Estimated by a model fitted to DFT

According to estimated r²SCAN+rVV10, ErSb(100) (Fm-3m) grown on HfMo₂(100) (Fd-3m) has an ideal work of separation of 2.51 J/m^2.
At the estimated r²SCAN+rVV10 level, P4/mbm Mo3B2(110) on Pm-3n Nb3Sn(110) shows an ideal work of separation of 6.1 J/m^2.
According to estimated r²SCAN+rVV10, Ni(110) (Fm-3m) grown on SrAg₅(11-21) (P6/mmm) has an ideal work of separation of 2.53 J/m^2.
According to estimated r²SCAN+rVV10, Ru(0001) (P6₃/mmc) grown on RbTbSe₂(10-14) (R-3m) (remark: this method failed a lab check: work of separation) has an ideal work of separation of 1.5 J/m^2.
According to estimated r²SCAN+rVV10, PtSe₂(0001) (P-3m1) grown on Tm(0001) (P6₃/mmc) has an ideal work of separation of 2.94 J/m^2.
At the estimated r²SCAN+rVV10 level, Y₂C(10-14) (R-3m) grown on LuRh₂(110) (Fd-3m) shows an ideal work of separation of 3.35 J/m^2.
According to estimated r²SCAN+rVV10, Zn(0001) (P6₃/mmc) grown on Li₂Se(111) (Fm-3m) (remark: this method failed a lab check: work of separation) has an ideal work of separation of 0.45 J/m^2.
At the estimated r²SCAN+rVV10 level, NbSe₃(10-1) (P2₁/m) grown on CuInSe₂(101) (I-42d) (remark: this method failed a lab check: work of separation) shows an ideal work of separation of 0.32 J/m^2.
At the estimated r²SCAN+rVV10 level, the Re(0001)/Ta-ended ε-TaN-structured TaN(0001) interface (remark: this method has passed no lab check, and failed one on pairs that react) shows an ideal work of separation of 6.02 J/m^2.
According to estimated r²SCAN+rVV10, Ti₅Al₂C₃(0001) (R-3m) grown on InGaSb₂(100) (P-4m2) [zincblende (110)] (remark: this method failed a lab check: work of separation) has an ideal work of separation of 2.62 J/m^2.
At the estimated r²SCAN+rVV10 level, ZrRh₃(100) (Pm-3m) grown on CsCl(110) (Pm-3m) (remark: this method failed a lab check: work of separation) shows an ideal work of separation of 0.7 J/m^2.
According to estimated r²SCAN+rVV10, Ti₃AlC₂(0001) (P6₃/mmc) grown on YIr₂(100) (Fd-3m) has an ideal work of separation of 4.5 J/m^2.
At the estimated r²SCAN+rVV10 level, YOF(0001) (R-3m) grown on Ca₂PI(0001) (R-3m) shows an ideal work of separation of 0.11 J/m^2.
According to estimated r²SCAN+rVV10, Ta(111) (Im-3m) grown on W(110) (Im-3m) has an ideal work of separation of 5.36 J/m^2.
According to estimated r²SCAN+rVV10, CoGe₂(110) (Cmce) grown on Sr₂In₂O₅(100) (Ima2) (remark: this method failed a lab check: work of separation) has an ideal work of separation of 2.95 J/m^2.
At the estimated r²SCAN+rVV10 level, SnSe(100) (Pnma) grown on BaTiO₃(210) (P4mm) shows an ideal work of separation of 0.83 J/m^2.
According to estimated r²SCAN+rVV10, Ti₃InN(100) (Pm-3m) grown on BaCu₂Se₂(100) (Pnma) (remark: this method failed a lab check: work of separation) has an ideal work of separation of 2.4 J/m^2.
At the estimated r²SCAN+rVV10 level, Hf(0001) (P6₃/mmc) grown on PbI₂(0001) (P6₃mc) (remark: this method failed a lab check: work of separation) shows an ideal work of separation of 0.87 J/m^2.
According to estimated r²SCAN+rVV10, LaPt₂(100) (Fd-3m) grown on ZnGa₂Se₄(100) (I-4) (remark: this method failed a lab check: work of separation) has an ideal work of separation of 1.69 J/m^2.
According to estimated r²SCAN+rVV10, I4/mmm SrGa4(103) on Pmc21 InGaN2(010) [wurtzite (10-10)] (remark: this method failed a lab check: work of separation) has an ideal work of separation of 1.7 J/m^2.
At the estimated r²SCAN+rVV10 level, LiNbO₃(11-20) (R3c) grown on MgF₂(100) (P4₂/mnm) shows an ideal work of separation of 1.84 J/m^2.
At the estimated r²SCAN+rVV10 level, Ti₃AlC(100) (Pm-3m) grown on MoSe₂(0001) (P6₃/mmc) (remark: this method failed a lab check: work of separation) shows an ideal work of separation of 1.01 J/m^2.
At the estimated r²SCAN+rVV10 level, PdSb₂(110) (Pa-3) grown on PdCu₃(110) (Pm-3m) shows an ideal work of separation of 2.61 J/m^2.
At the estimated r²SCAN+rVV10 level, P-3m1 PtSe2(0001) on C2/m NbSb2(10-1) shows an ideal work of separation of 0.42 J/m^2.
According to estimated r²SCAN+rVV10, La₂O₂S(0001) (P-3m1) grown on SrZn₂P₂(0001) (P-3m1) has an ideal work of separation of 1.6 J/m^2.
According to estimated r²SCAN+rVV10, I4/mmm Y2BiO2(001) on Pnma PtGe(001) has an ideal work of separation of 2.8 J/m^2.
According to estimated r²SCAN+rVV10, Cu₃Ge(100) (Pmmn) grown on Tl(0001) (P6₃/mmc) has an ideal work of separation of 1.37 J/m^2.
At the estimated r²SCAN+rVV10 level, ScRh₃(110) (Pm-3m) grown on Pd₄Se(110) (P-42₁c) shows an ideal work of separation of 4.23 J/m^2.
According to estimated r²SCAN+rVV10, Ba₂ZnO₃(010) (C2/c) grown on AlInAs₂(100) (P-4m2) [zincblende (110)] has an ideal work of separation of 0.51 J/m^2.
At the estimated r²SCAN+rVV10 level, WN(10-10) (P-6m2) grown on Co(110) (Fm-3m) shows an ideal work of separation of 3.11 J/m^2.
According to estimated r²SCAN+rVV10, NbRu(110) (P4/mmm) grown on TaC(100) (Fm-3m) has an ideal work of separation of 3.6 J/m^2.
According to estimated r²SCAN+rVV10, ZnTiO₃(0001) (R-3) grown on SiO₂(101) (I-42d) has an ideal work of separation of 1.73 J/m^2.